Compound	Space group	Functional	Shear modulus [GPa]
PtSn3Se4S4	P-3m1	ML-r2SCAN+rVV10	23.5
BaCdOS	P63mc	ML-DFT-r2SCAN	21.9